Estimated by a model fitted to DFT

a Sb(0001) coating on TiSi2(010) (C54 structure) was studied in ML-r2SCAN+rVV10 (remark: this method has passed no lab check, and failed one on pairs that react), where its W_sep equals 1 J m⁻².
monoclinic Nb2Se(001)/monoclinic TiO(201) was studied in ML-r2SCAN+rVV10, where its W_sep equals 1.7 J m⁻².
Within ML-r2SCAN+rVV10, Fm-3m Al(100) on Pnma Ru4Si3(001) is found to have a W_sep of 3.3 J m⁻².
Within ML-r2SCAN+rVV10, a Cr(110) coating on BaSO4(100) (baryte type) (remark: this method failed a lab check: a work of adhesion's change between two substrates) is found to have a W_sep of 0.9 J m⁻².
rhombohedral Ga2O3(01-12)/tetragonal HfO2(100) was studied in ML-r2SCAN+rVV10, where its W_sep equals 2 J m⁻².
Within ML-r2SCAN+rVV10, hexagonal Hf2S(10-12)/rhombohedral GeTe(11-20) (remark: this method failed a lab check: work of separation) is found to have a W_sep of 2.6 J m⁻².
Within ML-r2SCAN+rVV10, ferroelectric orthorhombic HfO2(110)/rhombohedral LiCoO2(0001) is found to have a W_sep of 2 J m⁻².
Within ML-r2SCAN+rVV10, Pm-3n Nb3Pt(110) on Pm-3m LiTl(110) is found to have a W_sep of 2.5 J m⁻².
Within ML-r2SCAN+rVV10, hexagonal Tc(10-10)/hexagonal VB2(10-11) is found to have a W_sep of 4.6 J m⁻².
P63/mmc RhTe(10-10) on I-42d CuGaSe2(110) was studied in ML-r2SCAN+rVV10 (remark: this method failed a lab check: work of separation), where its W_sep equals 0.8 J m⁻².
Within ML-r2SCAN+rVV10, cubic AlP(110)/cubic GaSb(110) is found to have a W_sep of 0.7 J m⁻².
Within ML-r2SCAN+rVV10, L12 CuAu3(100)/C15 NdMg2(100) is found to have a W_sep of 2.8 J m⁻².
B20 PdGa(110)/fluorite CaF2(110) was studied in ML-r2SCAN+rVV10 (remark: this method failed a lab check: work of separation), where its W_sep equals 0.6 J m⁻².
Fm-3m BaO(100) on P42/nmc Zn3P2(001) was studied in ML-r2SCAN+rVV10, where its W_sep equals 1.1 J m⁻².
Within ML-r2SCAN+rVV10, tetragonal NdOBr(001)/orthorhombic KO(111) is found to have a W_sep of 0.2 J m⁻².
SiO2(101) [I-42d]/chalcopyrite CuBS2(103) was studied in ML-r2SCAN+rVV10, where its W_sep equals 2 J m⁻².
tetragonal Fe2B(101)/hexagonal ZnO(10-10) was studied in ML-r2SCAN+rVV10 (remark: this method failed a lab check: work of separation), where its W_sep equals 1.7 J m⁻².
Within ML-r2SCAN+rVV10, hexagonal WSe2(0001)/trigonal MgI2(0001) is found to have a W_sep of 0.2 J m⁻².
P3112 V6C5(0001) on Fm-3m MgS(100) was studied in ML-r2SCAN+rVV10 (remark: this method failed a lab check: work of separation), where its W_sep equals 0.9 J m⁻².
Within ML-r2SCAN+rVV10, hexagonal Zr(0001)/cubic GaP(110) (remark: this method failed a lab check: work of separation) is found to have a W_sep of 2.7 J m⁻².
Within ML-r2SCAN+rVV10, fcc Pd(110)/monoclinic SrBi2O4(100) (remark: this method failed a lab check: work of separation) is found to have a W_sep of 1 J m⁻².
monoclinic Pt3Si(110)/rhombohedral Bi2Se3(0001) was studied in ML-r2SCAN+rVV10 (remark: this method failed a lab check: work of separation), where its W_sep equals 0.9 J m⁻².
rhombohedral NaHoS2(0001)/tetragonal BaTiO3(100) was studied in ML-r2SCAN+rVV10, where its W_sep equals 0.9 J m⁻².
Within ML-r2SCAN+rVV10, cubic MgAu(100)/hexagonal Nb3Se4(10-10) is found to have a W_sep of 1.4 J m⁻².
an Y(0001) coating on MoC(10−10) (tungsten carbide type) was studied in ML-r2SCAN+rVV10 (remark: this method has passed no lab check, and failed one on pairs that react), where its W_sep equals 4.2 J m⁻².
cubic CaO(100)/rhombohedral FeBO3(10-11) was studied in ML-r2SCAN+rVV10, where its W_sep equals 1.3 J m⁻².
TaN(11-20) [P-62m]/rhombohedral RbYS2(10-14) was studied in ML-r2SCAN+rVV10 (remark: this method failed a lab check: work of separation), where its W_sep equals 0.8 J m⁻².
P42/mbc SeO2(100) on Fm-3m CaSe(100) was studied in ML-r2SCAN+rVV10, where its W_sep equals 0.4 J m⁻².
Within ML-r2SCAN+rVV10, W(110) on BaWO4(001) (scheelite structure) (remark: this method failed a lab check: a work of adhesion's change between two substrates) is found to have a W_sep of 1.2 J m⁻².
Within ML-r2SCAN+rVV10, I41/amd WB(001) on Fm-3m LaSe(100) is found to have a W_sep of 2.1 J m⁻².
Within ML-r2SCAN+rVV10, tetragonal TaTe4(100)/orthorhombic ZrPtGe(001) is found to have a W_sep of 1.3 J m⁻².
Fm-3m PaN(100) on Fm-3m TbN(100) was studied in ML-r2SCAN+rVV10 (remark: this method failed a lab check: work of separation), where its W_sep equals 3.5 J m⁻².